At the ML-DFT-r2SCAN level, V$_3$SnBi$_2$Ir$_{12}$ in No. 186 shows an E$_{form}$ of -0.27 eV per atom.
At the ML-r²SCAN+rVV10 level, Cd$_2$As$_2$S$_6$ in No. 148 shows an E$_{form}$ of -0.33 eV per atom.
According to ML-DFT-r2SCAN, ScZrGa in Immm has an E$_{form}$ of -0.48 eV per atom.
According to ML-DFT-r2SCAN, MoV2Al in P4/mmm has an E$_{form}$ of -0.22 eV per atom.